Calculated results with some random noise added

monoclinic HfO2, nearest-neighbor pair of N at an O site and Mg on the Hf site by approximate HSE06 → E_B (neutral) 2.53 eV
bulk 2H-WSe2, N substituting for Se immediately neighbouring one Nb atom in place of a host W atom by approximate HSE06 → association energy for N_Se(0) + Nb_W(-1) + h⁺ → N_Se–Nb_W(0) 0.16 eV
diamond cubic Si [Fd-3m], interstitial Cr adjacent to Zn substituting for Si by approximate HSE06 → binding energy of the complex formed via Zn_Si(-1) + Cr_i(+1) → Zn_Si–Cr_i(0) 1.41 eV
wurtzite GaN, Mn on Ga's site next to interstitial H by approximate HSE06 → binding energy in the neutral charge state 2.96 eV